ML-DFT-r2SCAN gives orthorhombic Zn$_{2}$PN$_{3}$ [Cmc2$_{1}$] (at T = 300 K) an isotopically pure lattice thermal conductivity of 30.9 W/(m·K).
ML-r2SCAN+U predicts that trigonal NiIn$_{2}$GeO$_{6}$ [P-3c1] (at T = 300 K) has an isotopically pure lattice thermal conductivity of 11.5 W/(m·K).
ML-r2SCAN+rVV10 gives orthorhombic CsRb$_{2}$InSb$_{2}$ [Ibam] (temperature: 300) a mean κ$_{lat}$ at 300 K with no phonon–isotope scattering (r2SCAN phonon BTE) of 0.56 W/(m·K).
ML-DFT-r2SCAN gives MgBiF5 [P21/c] a mean κ$_{lat}$ at 300 K with no phonon–isotope scattering (r2SCAN phonon BTE) of 1.82 W/(m·K).
ML-DFT-r2SCAN predicts that tetragonal TiSn$_{2}$O$_{6}$ [P4$_{2}$/mnm] (temperature: 300) has a mean κ$_{lat}$ at 300 K with no phonon–isotope scattering (r2SCAN phonon BTE) of 19.4 W/(m·K).
ML-r2SCAN+rVV10 predicts that orthorhombic ZnGaSnP$_{3}$ [P222$_{1}$] has a mean κ$_{lat}$ at 300 K with no phonon–isotope scattering (r2SCAN phonon BTE) of 44 W/(m·K).
ML-r2SCAN+rVV10 gives orthorhombic Sr$_{2}$ZnP$_{2}$ [Ibam] (at T = 300 K) an isotopically pure lattice thermal conductivity of 3.04 W/(m·K).
ML-DFT-r2SCAN predicts that cubic Ba$_{6}$ZrS$_{8}$ [Fm-3m] has a mean κ$_{lat}$ at 300 K with no phonon–isotope scattering (r2SCAN phonon BTE) of 2.39 W/(m·K).
ML-DFT-r2SCAN gives rhombohedral Li$_{6}$CaMn$_{6}$V$_{2}$O$_{22}$ [R3] a mean κ$_{lat}$ at 300 K with no phonon–isotope scattering (r2SCAN phonon BTE) of 6.0 W/(m·K).
ML-r2SCAN+rVV10 gives KRb₂Ce₂Br₅F₆ [C2/c, monoclinic] (T = 300 K) an isotopically pure lattice thermal conductivity of 0.55 W/(m·K).
ML-DFT-r2SCAN gives orthorhombic CaAc$_{2}$O$_{4}$ [Pbcn] (at T = 300 K) an isotopically pure lattice thermal conductivity of 2.40 W/(m·K).
ML-DFT-r2SCAN gives hexagonal Cs$_{4}$Mn$_{2}$CuSn$_{6}$S$_{17}$ [P6/m] (at T = 300 K) an isotopically pure lattice thermal conductivity of 0.76 W/(m·K).
ML-DFT-r2SCAN gives orthorhombic CaZnOSe [Pnma] (temperature: 300) a mean κ$_{lat}$ at 300 K with no phonon–isotope scattering (r2SCAN phonon BTE) of 3.5 W/(m·K).
ML-DFT-r2SCAN gives orthorhombic CaV$_{2}$CdAs$_{2}$O$_{12}$ [Pbcn] a mean κ$_{lat}$ at 300 K with no phonon–isotope scattering (r2SCAN phonon BTE) of 2.15 W/(m·K).
ML-r2SCAN+rVV10 predicts that RbDyZnTe3 [Cmcm] (at 300 K) has an isotopically pure lattice thermal conductivity of 1.10 W/(m·K).
ML-DFT-r2SCAN predicts that trigonal Fr$_{2}$Pb$_{2}$Ge$_{2}$O$_{7}$ [P-3m1] (temperature: 300) has a mean κ$_{lat}$ at 300 K with no phonon–isotope scattering (r2SCAN phonon BTE) of 1.21 W/(m·K).
ML-DFT-r2SCAN predicts that InZn3GaO6 [R3m] has a mean κ$_{lat}$ at 300 K with no phonon–isotope scattering (r2SCAN phonon BTE) of 24.8 W/(m·K).
ML-DFT-r2SCAN gives tetragonal YZnAsO [P4/nmm] (at T = 300 K) an isotopically pure lattice thermal conductivity of 5.5 W/(m·K).
ML-DFT-r2SCAN gives Ba3Na3VAs2O12 [Amm2] (at 300 K) an isotopically pure lattice thermal conductivity of 1.08 W/(m·K).
ML-DFT-r2SCAN gives rhombohedral ScSb$_{3}$S$_{6}$ [R3] (at T = 300 K) an isotopically pure lattice thermal conductivity of 1.41 W/(m·K).
ML-DFT-r2SCAN predicts that orthorhombic GeVO$_{4}$ [Cmcm] (at T = 300 K) has an isotopically pure lattice thermal conductivity of 20.3 W/(m·K).
ML-r2SCAN+rVV10 gives BaCaZnAs2 [Cmc21] (at 300 K) an isotopically pure lattice thermal conductivity of 2.23 W/(m·K).
ML-DFT-r2SCAN gives orthorhombic Sr$_{3}$Li$_{3}$In$_{2}$O$_{6}$F$_{3}$ [Pbam] a mean κ$_{lat}$ at 300 K with no phonon–isotope scattering (r2SCAN phonon BTE) of 2.24 W/(m·K).
ML-DFT-r2SCAN gives monoclinic tin(II) phosphite [Cc] a mean κ$_{lat}$ at 300 K with no phonon–isotope scattering (r2SCAN phonon BTE) of 1.55 W/(m·K).
ML-r2SCAN+rVV10 gives rhombohedral NaHoSe$_{2}$ [R-3m] (at T = 300 K) an isotopically pure lattice thermal conductivity of 4.0 W/(m·K).
ML-DFT-r2SCAN predicts that SmIn₂Ga₃Se₉ [P6₃cm, hexagonal] (temperature: 300) has a mean κ$_{lat}$ at 300 K with no phonon–isotope scattering (r2SCAN phonon BTE) of 1.37 W/(m·K).
ML-r2SCAN+U+rVV10 gives rhombohedral chromium trioxide [R-3] (at T = 300 K) an isotopically pure lattice thermal conductivity of 2.21 W/(m·K).
ML-DFT-r2SCAN gives rhombohedral Mg$_{2}$AlO$_{2}$N [R3m] (temperature: 300) a mean κ$_{lat}$ at 300 K with no phonon–isotope scattering (r2SCAN phonon BTE) of 58 W/(m·K).
ML-DFT-r2SCAN gives CdZnGa4S8 [P-4] (at 300 K) an isotopically pure lattice thermal conductivity of 8.1 W/(m·K).
ML-DFT-r2SCAN predicts that rhombohedral ZnBe$_{3}$Se$_{4}$ [R3m] has a mean κ$_{lat}$ at 300 K with no phonon–isotope scattering (r2SCAN phonon BTE) of 32 W/(m·K).
ML-DFT-r2SCAN gives hexagonal C$_{10}$H$_{19}$NO [P6$_{3}$mc] (at T = 300 K) an isotopically pure lattice thermal conductivity of 1.59 W/(m·K).
ML-DFT-r2SCAN gives orthorhombic Sr$_{2}$Ga$_{2}$Se$_{5}$ [Pbca] a mean κ$_{lat}$ at 300 K with no phonon–isotope scattering (r2SCAN phonon BTE) of 0.98 W/(m·K).